Cd7Fe5O12 (Fd-3)
functional: ML-r2SCAN+U
Poisson's ratio (μ): 0.360